- amorphous Hf26.6Ti10.9O37.5N25: ML-r²SCAN+rVV10 (remark: a learned potential made the glass) density 8.47 g/cm³